Estimates, from a fitted model

Columns: ML-estimated melting point [K]; ML-estimated Young's modulus E [GPa]; ML-estimated thermal conductivity κ [W/(cm K)]; ML-estimated heat of formation [eV/at.]
Ir6WO12 = 1800, 230, 0.122, -1.01
BaAsAg3Se2Te2 = 1000, 36, 0.00294, -0.60
AlSn3 = 620, 50, 0.382, -0.08
KNa2As = 950, 34, 0.0148, -0.53
CaNbGe2 = 1700, 140, 0.084, -0.58
Tm2In4Mo8P9 = 1700, 190, 0.086, -0.61
Si3I2Cl14 = 330, 11, 0.0088, -1.10
Dy26Ir8In9 = 1400, 90, 0.0358, -0.69
Cu3Mo = 1300, 170, 0.233, 0.16
Yb4Tl9 = 1000, 45, 0.227, -0.37
MgPt2 = 1800, 170, 0.427, -0.60
BaIn2 (P6_3/mmc) = 1200, 55, 0.0186, -0.50
Gd0.9Er0.1S1.01O0.015 (Fm-3m) = 2400, 120, 0.130, -2.31
La3Pb5 = 1400, 62, 0.081, -0.70
Rb3EuCl6 = 980, 19, 0.0108, -2.35
Cs2Sn(AsS3)2 = 790, 27, 0.0077, -0.72
Ce2Lu2BeRe2O14 = 1700, 140, 0.0235, -2.93
F (Cmce) = 76, 8, 0.0234, -0.22
In2NiTe4 = 940, 40, 0.0145, -0.33
YPt3Si = 1800, 190, 0.107, -1.07
Dy26Ru8Sb9 = 1500, 90, 0.0138, -0.79
Li3In = 750, 32, 0.427, -0.24
KSbS1.87Se0.13 = 790, 24, 0.0091, -0.80
SiH3Br = 240, 11, 0.0237, -0.28
MoBr2 = 770, 21, 0.0174, -0.74
CdBiI5 = 670, 19, 0.00381, -0.50
Ge7O (R-3m) = 850, 100, 0.0446, -0.26
Gd4Ge3O12 = 2000, 130, 0.0288, -3.02
AlO (Pm-3m) = 1900, 190, 0.291, -2.78
Mg0.999Tm0.01Mo0.991O4 = 1400, 90, 0.0261, -2.43
P0.9958Se0.0042 (Cmce) = 910, 50, 0.265, -0.04
Bi0.87Sb0.13 = 570, 38, 0.086, -0.01